Output of a DFT surrogate (not simulated directly)

Mg6AsPN2 (R32); ML-r2SCAN+rVV10; density ρ: 3.00 g/cm3
K6ZnHg4Se7S (P21/c); ML-r2SCAN; density ρ: 4.88 g/cm3